Output of a DFT surrogate for real and hypothetical materials (not calculations).

Crystal; Space group; System; Functional; Remark; Result
CdAl2Te4; I-42m; (102) surface; an ML model of the study of adsorption in HSE06 (starting from r2SCAN+rVV10's structures); -; adsorption energy of S by HSE06 0.03 eV
Na2 O7 Si2 Ti1; P-1, no. 2; antisite Si on the Ti sublattice, under the most favorable growth conditions for the defect; ML-r2SCAN with HSE06 band edges; further charges may be stable; formation energy with Fermi level in mid gap 0.69 eV
Ca2 Na3 Se6 Ta1; C2/m, no. 12; -; ML-r2SCAN+rVV10; -; formation energy -1.55 eV/atom
Ca1 H5; P6/mmm, no. 191; -; ML-PBEsol + SOC; -; phonon-limited resistivity at 300 K 21.3 μΩ cm
CsErAs2O7; P21/c; -; ML-HSE; 4f levels left out; estimated band gap 5.79 eV
Ga1 Mg2 Si1 Sr4; Cm, no. 8; -; ML-PBEsol + SOC; -; phonon-limited resistivity at 300 K 85 μΩ cm
Ba1 Y2 (10-12); P6/mmm, no. 191; -; ML-r²SCAN; -; work function 2.56 eV
rhombohedral B6O (0001) covered by hexagonal CrSb (10-10); -; -; ML-r2SCAN+rVV10 with HSE06 band edges; this method failed a lab check; electron barrier 0.23 eV
P-6m2 WC(10-10) on R-3m CdCN2(01-12); -; -; ML-r2SCAN+rVV10; this method failed a lab check; work of separation 1.10 J/m²
largely disordered ZnZr on top of amorphous Al2O3; -; -; ML-r²SCAN; a learned potential made the glass; unrelaxed work of separation 3.12 J/m²
monolayer HfS2 on VN(100); -; -; ML-r2SCAN+rVV10 with HSE06 band edges; this method failed a lab check; electron barrier 0.26 eV
Ag2 Ga1 La2 (001); C2/m, no. 12; -; ML-r2SCAN+rVV10; -; work function 3.16 eV
Ag7TeS2F2; Imm2; -; ML-r²SCAN; -; estimated band gap 0.00 eV
Cd3 Ge1 N2 O2; Pmc2_1, no. 26; -; ML-HSE; -; estimated band gap 1.15 eV
Fe4 Ga5 Zn1; C2/m, no. 12; -; ML-r²SCAN; -; bulk modulus 113 GPa
hexagonal AlN (0001)A deposited on cubic ScPdSb (110); -; -; ML-r2SCAN+rVV10 with HSE06 band edges; -; valence offset (film less substrate) -3.03 eV
amorphous Ge10Ga7Te50Se33; -; -; an ML model of a learned potential; -; density 5.04 g/cm³
Ru3La on amorphous HfO2 with 4.5 O/nm² between them; -; -; ML-r²SCAN; a learned potential made the glass; unrelaxed work of separation 3.02 J/m²
Fm-3m Cu(100) on P3221 SiO2(01-11); -; -; ML-r2SCAN+rVV10; this method failed a lab check; work of separation 1.27 J/m²
Co3 Ga1 Tb3; Cmcm, no. 63; migration of the Co interstitial, path: the easiest; ML-r2SCAN on a learned potential's paths; -; migration barrier 0.61 eV
amorphous Ge7S27Sc66; -; -; ML-r2SCAN with HSE06's shift; "a learned potential made the glass; this method failed a lab check"; estimated Tauc gap 2.87 eV
amorphous Hf0.43Mg0.41Zr0.16O1.59; -; -; ML-r2SCAN with HSE06's shift; "a learned potential made the glass; this method failed a lab check"; estimated Tauc gap 5.48 eV
amorphous Mg0.54Si0.46O1.46; -; -; ML-r2SCAN+rVV10; a learned potential made the glass; density 2.79 g/cm³
Ge2 Li2 Se3; C2/c, no. 15; -; ML-r²SCAN; -; bulk modulus 27.3 GPa
Bi2 Cd1 O4; P2_1/c, no. 14; -; ML-r²SCAN; -; hole mass 3.14 m_e
amorphous Ba54Si30Te16 oxynitride with 46% N; -; -; ML-r²SCAN; a learned potential made the glass; static dielectric constant 15.4
ordered Ta0.5Nb0.5Co2; F-43m, no. 216; -; ML-r²SCAN; -; estimated band gap 0.00 eV
Cd1 Rb2 S4 Si1 (101); I-4, no. 82; -; ML-r²SCAN; -; surface energy 0.29 J/m2
amorphous Nb60La32Zr8 oxide; -; -; ML-r2SCAN with HSE06's shift; "a learned potential made the glass; this method failed a lab check"; estimated Tauc gap 4.46 eV
Bi3 Ge1 O7; P6_3, no. 173; -; ML-HSE; -; estimated band gap 0.04 eV
junction between In0.25Ga0.75As0.5625P0.4375 and In0.375Al0.625P, (110) orientation, at the in-plane lattice constant of GaAs; -; -; ML-HSE06 + SOC; this method failed a lab check; electron barrier from the first layer into the second 0.07 eV
Ag1 Mg1 O8 S2; C2/m, no. 12; -; ML-r²SCAN; -; shear modulus 33.9 GPa